# Estimates from a network trained on simulations for possibly hypothetical materials (not calculations)

Formula & Theory & Remark & Unrelaxed work of separation [J/m²] \\
\hline
AgAl gate on a-ZrO2 & ML-DFT (r2SCAN) & a learned potential made the glass & 1.7 \\